Estimates, from a fitted model

# ML-estimated Debye temperature [kelvins]; ML-estimated volume per atom [Å³/atom]; ML-estimated highest phonon frequency [cm⁻¹]; ML-estimated ΔH_f [eV per atom]; ML-estimated incompressibility [GPa]
Li₆ZnBr₃O₄ 343, 14.02, 698, -1.9, 48
La3Cu3Si4 340, 20.5, 333, -0.65, 90
Mn₃Si₂Se₆ 200, 22.9, 524, -0.71, 36
Sr2PrIrO6 365, 14.22, 706, -2.6, 140
BaAg₂O₂ [P4/nmm] 203, 18.40, 499, -1.3, 67
Yb3B 155, 27.6, 300, -0.24, 34
S₂GeP₂ 235, 23.6, 508, -0.27, 17
LuRh3B2 [P6/mmm] 476, 12.76, 607, -0.73, 240